Surrogate-model predictions

Y3TaO7(010) covered by LaCd(100) / surrogate r2SCAN+rVV10 (remark: this method failed a lab check: work of separation) / work of interfacial separation: 1.41 J/m²
Ibam Ti6Ge5(010) on Pm-3m TmMg(100) / surrogate r2SCAN+rVV10 / work of interfacial separation: 2.81 J/m²
La(001)/MoB(110) interface / surrogate r2SCAN+rVV10 (remark: this method has passed no lab check, and failed one on pairs that react) / work of separation (WoS): 2.78 J/m²
Fm-3m TbTe(100) on P-3m1 Li2CeP2(0001) / surrogate r2SCAN+rVV10 (remark: this method failed a lab check: work of separation) / work of interfacial separation: 0.54 J/m²
BeTe(110) covered by CuAu3(110) / surrogate r2SCAN+rVV10 (remark: this method failed a lab check: work of separation) / work of interfacial separation: 1.23 J/m²
Tl(0001)/MoB(112) interface / surrogate r2SCAN+rVV10 (remark: this method has passed no lab check, and failed one on pairs that react) / work of separation (WoS): 1.63 J/m²
Pr2O2S(01-11) covered by GdNbO4(110) / surrogate r2SCAN+rVV10 / work of interfacial separation: 1.12 J/m²
ZrNi3(10-10) covered by Cr(110) / surrogate r2SCAN+rVV10 / work of interfacial separation: 4.39 J/m²
ZrTe(10-11) covered by Nb5Si3(100) / surrogate r2SCAN+rVV10 / work of interfacial separation: 2.95 J/m²
Ta(100) covered by NiGe(011) / surrogate r2SCAN+rVV10 / work of interfacial separation: 3.97 J/m²
InGaP2(001) [zincblende (100)] covered by ScS(100) / surrogate r2SCAN+rVV10 (remark: this method failed a lab check: work of separation) / work of interfacial separation: 0.95 J/m²
GaP(100) covered by PtSn2(111) / surrogate r2SCAN+rVV10 (remark: this method failed a lab check: work of separation) / work of interfacial separation: 1.17 J/m²
YPt2(111) covered by PtTe(0001) / surrogate r2SCAN+rVV10 / work of interfacial separation: 1.95 J/m²
cubic HfO2(111) covered by CaZn2P2(0001) / surrogate r2SCAN+rVV10 / work of interfacial separation: 0.53 J/m²
Rb2S(111) covered by InSb(111)A / surrogate r2SCAN+rVV10 / work of interfacial separation: 0.4 J/m²
KLaO2(10-14) covered by Pd7Se2(10-1) / surrogate r2SCAN+rVV10 (remark: this method failed a lab check: work of separation) / work of interfacial separation: 1.04 J/m²
P6/mmm BaAg5(11-21) on P21/m TiS3(101) / surrogate r2SCAN+rVV10 (remark: this method failed a lab check: work of separation) / work of interfacial separation: 0.94 J/m²
RbTbSe2(0001) covered by LaGa2(0001) / surrogate r2SCAN+rVV10 (remark: this method failed a lab check: work of separation) / work of interfacial separation: 0.69 J/m²
LaBO3(101) covered by ScGe(001) / surrogate r2SCAN+rVV10 (remark: this method failed a lab check: work of separation) / work of interfacial separation: 1.13 J/m²
P-6m2 LiPd(10-10) on Fd-3m Ge(100) / surrogate r2SCAN+rVV10 (remark: this method failed a lab check: work of separation) / work of interfacial separation: 3.07 J/m²
Sr(001)/Mo2N(001) interface / surrogate r2SCAN+rVV10 (remark: this method has passed no lab check, and failed one on pairs that react) / work of separation (WoS): 1.62 J/m²
ScF3(110) covered by BeF2(10-11) / surrogate r2SCAN+rVV10 / work of interfacial separation: 0.81 J/m²
LaSn3(110) covered by cubic TaN(100) / surrogate r2SCAN+rVV10 / work of interfacial separation: 1.23 J/m²
FeNi3(111) covered by Pd5B2(201) / surrogate r2SCAN+rVV10 / work of interfacial separation: 3.63 J/m²